Machine-learning estimates for materials that may not exist.

1. ZnLa3N(210) surface in Pm-3m, #221: ML-r2SCAN+rVV10 surface formation energy 1.04 J/m2
2. Os3Zn2Mn9Zr3Ca(001) surface in Cmcm, #63: ML-r2SCAN surface formation energy 1.74 J/m2
3. Rh5Fe2Ge(201) surface in Pbam, #55: ML-r2SCAN surface formation energy 2.03 J/m2
4. AuCo4Fe7(101) surface in P-1, #2: ML-r2SCAN surface formation energy 2.30 J/m2
5. Fe3Te2Se(111) surface in Cmm2, #35: ML-r2SCAN+rVV10 surface formation energy 0.47 J/m2
6. Cu2Pr3Li2P4(10-10) surface in R3m, #160: ML-PBEsol surface formation energy 1.12 J/m2
7. GaCuRhMn(100) surface in P21/m, #11: ML-r2SCAN surface formation energy 1.52 J/m2
8. Zn3BaGe2(100) surface in P21/c, #14: ML-r2SCAN surface formation energy 0.67 J/m2